Machine-learning estimates, not calculations

monoclinic HfO2, complex formed by interstitial Co and Sr at the Hf position (Co_i–Sr_Hf) | ML-predicted hybrid DFT (HSE06) | binding energy (positive if they attract) (Sr_Hf(-2) + Co_i(-1) → Sr_Hf–Co_i(-3)) 0.08 eV
AlN, complex formed by Re at the Al position and Ag at the Al position (Re_Al–Ag_Al) | surrogate hybrid DFT (HSE06) | binding energy (positive if they attract) (Ag_Al(-1) + Re_Al(+1) → Ag_Al–Re_Al(0)) 2.05 eV